Estimates from a network trained on simulations for real and hypothetical materials (not simulated directly)

When the interface of LaInO3 with KNbO3 (substrate: PrScO3(001)) is calculated with an ML model of a dielectric-dependent hybrid + spin-orbit coupling (remark: this method failed a lab check), the valence band discontinuity ΔE_v (positive if higher in LaInO3) is -0.01 eV.
We ran an ML model of a dielectric-dependent hybrid + spin-orbit coupling on KTaO3/La0.5Bi0.5Sc0.5In0.5O3 on PrScO3(001) (remark: this method failed a lab check) and found that its valence band discontinuity ΔE_v (positive if higher in KTaO3) is -0.77 eV.
We ran an ML model of a dielectric-dependent hybrid + spin-orbit coupling on the interface of LaAlxSc1−xO3 (x = 0.75) with AgSbO3 (substrate: KTaO3(001)) (remark: this method failed a lab check) and found that its valence band discontinuity ΔE_v (positive if higher in LaAl0.75Sc0.25O3) is -0.65 eV.
When the interface of NaNbO3 with Ba0.5Sr0.5Sn0.5Ti0.5O3 (substrate: LaAlO3(001)) is calculated with an ML model of a dielectric-dependent hybrid + spin-orbit coupling (remark: this method failed a lab check), the valence band discontinuity ΔE_v (positive if higher in NaNbO3) is 0.08 eV.
When PbSnO3/La0.5Y0.5Al0.75Sc0.25O3 on PbHfO3(001) is calculated with an ML model of a dielectric-dependent hybrid + spin-orbit coupling (remark: this method failed a lab check), the valence band discontinuity ΔE_v (positive if higher in PbSnO3) is 0.63 eV.
We ran an ML model of a dielectric-dependent hybrid + spin-orbit coupling on the interface of β-(AlxIn1−x)2O3 (x = 0.75) with β-(AlxGa1−x)2O3 (x = 0.375) (substrate: β-AlGaO3(−201)) (remark: this method failed a lab check) and found that its valence band discontinuity ΔE_v (positive if higher in β-Al1.5In0.5O3) is 0.16 eV.
We ran an ML model of a dielectric-dependent hybrid + spin-orbit coupling on Ba0.5Sr0.5TiO3/SrTiO3 on K0.5Ag0.5TaO3(001) (remark: this method failed a lab check) and found that its valence band discontinuity ΔE_v (positive if higher in Ba0.5Sr0.5TiO3) is 0.02 eV.
When the interface of β-(InxGa1−x)2O3 (x = 0.125) with β-Al0.75In0.5Ga0.75O3 (substrate: β-Al1.25Ga0.75O3(010)) is calculated with an ML model of a dielectric-dependent hybrid + spin-orbit coupling (remark: this method failed a lab check), the valence band discontinuity ΔE_v (positive if higher in β-In0.25Ga1.75O3) is -0.09 eV.